At the ML-r²SCAN+rVV10 level, Sr₂GeSe₅ (#18) shows a hole effective mass m_h* of 1.69 m_0. At the ML-r²SCAN+rVV10 level, the (201) surface of Cs2HfSeS2 (Cmcm) (from the bulk band edges) shows a valence band maximum below the vacuum level of 4.54 eV. According to ML-DFT (r2SCAN), Ba₆Al₁₀Ge₂Bi₄O₃₁ (#82) has an average LTC at room temperature excluding isotope scattering, from r2SCAN Boltzmann transport calculations of 1.24 W/mK. According to ML-r²SCAN+rVV10 with HSE06 band edges, gold(I) bromide (001) on top of K₂Pt(110) has a valence band offset E_v(AuBr) − E_v(K₂Pt) of -0.96 eV. At the ML-DFT (r2SCAN) level, the YCu₂–cadmium selenide (0001) interface shows an interfacial energy σ of -1.38 J/m². According to ML-hybrid DFT (HSE06), melt-quenched amorphous AsTe (atomic ratio As:Te = 31:69) (remark: a learned potential made the glass) has an estimated gap without tail states of 1.25 eV. At the ML-r²SCAN+rVV10 level, platinum diphosphide (100) deposited on magnesium antimonate (100) (remark: this method failed a lab check) shows a work per unit area to separate the interface into two free surfaces of 2.19 J/m². According to ML-DFT (r2SCAN), the Cu impurity in Au at T = 900 K has a grain boundary segregation free energy of -0.16 eV.